Estimates for ideal, clean interfaces

When a film of MoO2 (010) (P2_1/c) on MgPdF6 (01-12) (R-3) is calculated with ML-estimated r2SCAN+rVV10 (remark: this method failed a lab check: work of separation), the work of separation is 1.61 J/m².
When I4/mcm Ta5Si3(110) on I4/mmm NbPd3(112) is calculated with ML-estimated r2SCAN+rVV10, the work of separation is 4.16 J/m².
When P-6m2 ZrTe(10-11) on Pm-3m YZn(100) is calculated with ML-estimated r2SCAN+rVV10, the work of separation is 2.22 J/m².
When a film of TiAl3 (101) (I4/mmm) on CaH2 (100) (Pnma) is calculated with ML-estimated r2SCAN+rVV10 (remark: this method failed a lab check: work of separation), the work of separation is 1.67 J/m².
When a film of Ti2O (01-11) (P-3m1) on Co3O4 (100) (Fd-3m) is calculated with ML-estimated r2SCAN+rVV10 (remark: this method failed a lab check: work of separation), the work of separation is 5.34 J/m².
We ran ML-estimated r2SCAN+rVV10 on a film of VIr3 (100) (Pm-3m) on TaN (100) (Fm-3m) and found that its work of separation is 4.39 J/m².
We ran ML-estimated r2SCAN+rVV10 on Pnnm CrB4(100) on P63/mmc MoSe2(0001) (remark: this method failed a lab check: work of separation) and found that its work of separation is 1.58 J/m².
We ran ML-estimated r2SCAN+rVV10 on a film of MgAg (110) (Pm-3m) on Pt (100) (Fm-3m) and found that its work of separation is 4.18 J/m².